Within ML-r²SCAN+rVV10, the Ti-terminated Ti5Si3(0001)–Cu3Au(111) interface (remark: this method failed a lab check) is found to have a work of separation of 3.11 J/m².
a Pd5AgAu4(100) slab in P4/mmm was studied in ML-RPBE, where its adsorption energy of N by RPBE equals 1.32 eV.
NiTe3O9 in Cc was studied in ML-r²SCAN+U, where its shear modulus equals 51 GPa.
Within ML-r2SCAN, ScRh/β-Ga2O3(100) is found to have an interface energy of -2.76 J/m².
a SrLa3SbSe4(001) slab in Cm (from the bulk band edges) was studied in ML-r2SCAN, where its ionization potential equals 3.88 eV.
Within ML-r²SCAN+rVV10, melt-quenched amorphous Si25Sb11Se64 (at.%) (remark: a learned potential made the glass) is found to have a formation energy of -0.35 eV/atom.
melt-quenched amorphous Ge29P46Te7Se18 (at.%) was studied in ML-HSE06 (remark: a learned potential made the glass), where its estimated gap without tail states equals 1.66 eV.
Within ML-HSE06+SOC, the InAlAs (In fraction 0.625)/In0.6875Al0.25Ga0.0625P interface on GaAs0.8125P0.1875(001) (remark: this method failed a lab check) is found to have a hole barrier from the first layer into the second of 0.58 eV.